Rough figures, taken from calculations and perturbed at random

Calculations on interstitial Zr diffusion in corundum Al2O3 (R-3c, No. 167) (q = +2) with approximate DFT-r2SCAN yield a migration energy (Em) parallel to [0 0 1] of 2.63 eV.
Calculations on a pair made of a substitutional Mg impurity at the Al site and a substitutional Zn impurity at the Al site in wurtzite AlN (P63mc, No. 186) with approximate DFT-HSE06 yield an E(-/2-) - E_VBM of 1.89 eV.
With approximate DFT-HSE06, we obtain for a pair made of a substitutional Zn impurity at the Ga site and a N vacancy defect in wurtzite GaN a pairing energy (neutral pair from neutral constituents, energy released on pairing) of 3.62 eV.
With approximate DFT-HSE06, we obtain for a pair made of a N substitutional and a S substitutional in c-Si a pairing energy (EF at the CBM, energy released on pairing) of 2.36 eV.
Calculations on S on O's site next to Ta on Hf's site in monoclinic HfO2 (P21/c) with approximate DFT-HSE06 (remark: a level of S_O–Ta_Hf may be missing) yield an E_CBM - E(+/0) of 1.71 eV.
Calculations on Sc on Si's site next to interstitial O in 4H-SiC (P63mc) with approximate DFT-HSE06 yield a pairing energy ((Sc_Si-O_i)′ formed from Sc_Si′ + O_i^×, energy released on pairing) of 0.87 eV.
Calculations on a pair made of a substitutional Mg impurity at the B site and a substitutional Mg impurity at the B site in h-BN with approximate DFT-HSE06 (remark: Mg_B–Mg_B can rearrange into a lower defect) yield a pairing energy ((Mg_B-Mg_B)′′ formed from Mg_B′ + Mg_B′, energy released on pairing) of 0.46 eV.
Calculations on a pair made of a substitutional Ti impurity at the Hf site and an O vacancy defect in hafnon (HfSiO4) with approximate DFT-HSE06 yield a pairing energy ((Ti_Hf-Vac_O)′ formed from Ti_Hf′ + Vac_O^×, energy released on pairing) of 0.49 eV.
Calculations on N on Te's site next to a vacancy of Zn in ZnTe (F-43m) with approximate DFT-HSE06 (remark: N_Te–v_Zn can rearrange into a lower defect) yield a pairing energy ((N_Te-Vac_Zn)^× formed from N_Te′ + Vac_Zn^× + h⁺, energy released on pairing) of 0.46 eV.
With approximate DFT-r2SCAN, we obtain for interstitial In diffusion in zircon-type ZrSiO4 (I41/amd, No. 141) (q = +3) a migration energy (Em) parallel to [0 0 1] of 0.05 eV.
Calculations on interstitial Ta diffusion in tetragonal SrTiO3 (I4/mcm, No. 140) (q = +5) with approximate DFT-r2SCAN yield a 3D migration barrier of 3.9 eV.
With approximate DFT-HSE06, we obtain for a pair made of a substitutional Si impurity at the Ga site and a substitutional Sn impurity at the Ga site in monoclinic Ga2O3 (remark: at or just beyond a band edge in HSE06) an E(2+/0) - E_VBM of 4.11 eV.